## In5KS8 (Cm, no. 8), Fe_K center
ML-HSE06 results
remark: further charges may be stable
transition level below conduction band (+1/0): 0.73 eV